Estimates from a network trained on simulations for materials that may not exist (not calculations):

an ML model of a learned potential run on non-crystalline 57.1SiO2-37GeO2-5.8Y2O3 (mol%) finished: mass density = 2.8 g cm⁻³
ML-HSE06 + SOC run on In0.1875Al0.8125As0.1875Sb0.8125/Al0.5Ga0.5Sb interface on a (001) GaSb substrate (remark: this method failed a lab check) finished: barrier height for electrons going from In0.1875Al0.8125As0.1875Sb0.8125 to Al0.5Ga0.5Sb = 0.0 eV
ML-DFT-r2SCAN run on amorphous SiO2/HfO2 with an oxide layer of 75% Nb and 25% P (remark: a learned potential made the glass; this method failed a lab check; the HfO2 is largely crystalline) finished: threshold voltage shift = -0.33 V
ML-DFT-r2SCAN run on LaMnInH2 (P63/mmc), (11-24) surface finished: work function φ = 3.4 eV
ML-r2SCAN+rVV10 run on P42/nmc HfO2(001) on Fm-3m LiH(100) (remark: this method failed a lab check) finished: work of separation per unit area = 0.9 J m⁻²
ML-DFT-HSE06 run on non-crystalline 91.9SiO2-8.1Ta2O5 (mol%) (remark: a learned potential made the glass) finished: estimated electronic gap counting tail states = 5.7 eV
ML-DFT-r2SCAN run on Hf3NiAl8 (C2/m) finished: bulk modulus = 124 GPa
ML-r2SCAN+rVV10 with HSE06 band edges run on molybdenum (110) on top of bismuth oxide (−101) (bismite type) finished: Schottky barrier to the conduction band = 1.2 eV
ML-DFT-PBEsol run on CaNi3AgB (C222), (131) surface finished: work function φ = 4.0 eV
ML-r2SCAN+rVV10 run on Ca3SnTe4 (Pmm2) finished: bulk modulus = 40 GPa
ML-HSE06, on the structure from r2SCAN run on K2Ti(IO3)6 (R-3) finished: electronic contribution to the dielectric constant = 3.8
ML-r2SCAN+rVV10 with HSE06 band edges run on cobalt aluminide (110) on top of calcium titanate (100) (orthorhombic perovskite type) finished: Schottky barrier to the conduction band = 0.1 eV
an ML model of the study of adsorption in HSE06+D4 (starting from r2SCAN's structures) run on LaBiAl2S6 (Pmn21), (100) surface finished: ΔE_ads of H (HSE06-D4) = 0.5 eV
ML-r2SCAN+rVV10 run on non-crystalline 77CaO-14TiO2-9SiO2 (mol%) (remark: a learned potential made the glass) finished: ΔE_form = -3.2 eV atom⁻¹
ML-r2SCAN+rVV10 with HSE06 band edges run on CaSn4Te5 (C2/m), Sn on the Ca site (Sn_Ca), growth conditions most conducive to defect formation (remark: further charges may be stable) finished: formation energy (EF = Eg/2) = -0.1 eV
ML-DFT-HSE06 run on PSb3S6 (P21/m), (10-1) surface, from the bulk band edges finished: VBM depth below vacuum = 5.6 eV